Neither calculated nor measured, every value below is a machine-learned model's estimate of what the named method would find. Some random noise has been added.

Density functional theory with ML-estimated r2SCAN puts the separation energy per unit area (after relaxation, impurity kept on the side that minimizes the energy) for orthorhombic perovskite-type LaScO3(100) coated with Cr(110), with 2.2e14 atoms/cm² of O at the boundary (remark: not checked against measurements) at 1.87 J/m2.
For the relaxed adhesion energy (work per area to split the interface, minimized over which surface keeps the impurity) of Pt3Sn(111) on MgF2(101) (rutile structure) with 3.0e14 atoms/cm² of H between them (remark: this method failed a lab check: a work of adhesion's change between two substrates), ML-estimated r2SCAN+rVV10 yields 0.8 J/m2.
In ML-estimated HSE06, the neutral-pair binding energy associated with one Re atom in place of a host Si atom and Mn substituting for Si in adjacent positions in the SiGe lattice is about 0.7 eV.
In the ML-estimated HSE06 description of a pair of adjacent defects in SiGe, ordered as zinc blende (the real alloy is random) comprising one Fe atom in an interstitial position and the W-on-Ge substitution, the binding energy (cost of moving the two defects far apart, all species neutral) is 1.9 eV.
